These calculated values have been blurred a little, so none is exact

At the approximate HSE06 hybrid DFT level, the Ti-In pair (Ti(Hf)–In(Hf)) in monoclinic hafnium oxide (#14) shows a transition level above valence band (-2/-3) of 5.28 eV.